{"formula": "Hg2ReO5", "sg": "P21/c", "case": "neutral vacant oxygen site (Vac_O), under oxygen-rich conditions", "xc": "ML-DFT (r2SCAN)", "E_form [eV]": 2.23}
{"formula": "A-type cerium(III) oxide", "xc": "ML-r²SCAN+U+rVV10", "bulk modulus [GPa]": 126}